Estimates, from a fitted model

# ML-estimated Debye characteristic temperature [K]; ML-estimated formation enthalpy per atom [eV/atom]
ZnAsS = 280 -0.55
Ga0.61Pd0.46Co0.837Se0.093 = 300 -0.36
Y2FeP = 330 -0.9
KAg2Se2 = 170 -0.56
CuRh2Se3.31Te0.69 = 190 -0.44
Mn0.16AlGa2Fe1.84 = 400 -0.24
Mo0.7V0.3 = 440 -0.10
EuAsGeO [P4/nmm] = 250 -1.6
ScSiIr = 390 -1.2
GaH3Cl4 = 160 -0.79
BaMnP2 = 310 -0.9
InPt7 = 230 -0.18
LaNi0.1Si1.9 = 390 -0.72
Eu(BSe2)2 = 220 -0.8
Ba2Cr2RhSe2O2 = 240 -1.8
W3As7 = 380 -0.14